Surrogate-model predictions

Calculations on W_Al–W_Al in AlN with ML-DFT-HSE06 (remark: shallow levels aren't counted) yield a double acceptor level (-1/-2) above Ev of 5.13 eV. Calculations on Mn on C's site next to Ni on Si's site in 4H-SiC with ML-estimated DFT-HSE06 yield a complex binding energy ((Mn_C-Ni_Si)⁻¹ formed from Mn_C⁰ + Ni_Si⁻¹, isolated defects minus complex) of 2.02 eV. With estimated DFT-HSE06, we obtain for F_i–C_O in MgO (remark: shallow levels aren't counted) a transition level (-1/-3) above Ev of 4.76 eV. Calculations on an interstitial vanadium atom next to the O self-interstitial in C-type Y2O3 with ML-DFT-HSE06 (remark: shallow levels aren't counted) yield an acceptor level (0/-1) above Ev of 4.07 eV. Calculations on Zn_Si–Nb_Si in Si with ML-predicted DFT-HSE06 (remark: shallow levels aren't counted) yield an acceptor level (0/-1) above Ev of 0.34 eV. With ML-predicted DFT-HSE06, we obtain for H_i–Ga_Si in beta-Si3N4 (P6_3/m) a complex binding energy (neutral defects, isolated defects minus complex) of 4.39 eV. With ML-DFT-r2SCAN, we obtain for Ar migration by the interstitial mechanism in InGaZnO4 (P2/m) (ordered crystalline, charge 0) a migration barrier of 1.09 eV. Calculations on Mn_i–Se_N in GaN with ML-predicted DFT-HSE06 (remark: shallow levels aren't counted) yield a double donor level (+2/+1) above Ev of 1.84 eV. With surrogate DFT-HSE06, we obtain for V_In–Ti_In in InP (remark: shallow levels aren't counted) a donor level (+1/0) above Ev of 0.24 eV. Calculations on interstitial Sb diffusion in orthorhombic YF3 (charge state -1) with surrogate DFT-r2SCAN yield a migration barrier of 0.63 eV. With ML-DFT-HSE06, we obtain for Cr_i–C_N in c-BN (remark: shallow levels aren't counted) a donor level (+1/0) above Ev of 3.54 eV. Calculations on Zr_La–Mn_La in rhombohedral LaAlO3 with ML-DFT-HSE06 (remark: shallow levels aren't counted) yield a double acceptor level (-1/-2) above Ev of 4.94 eV.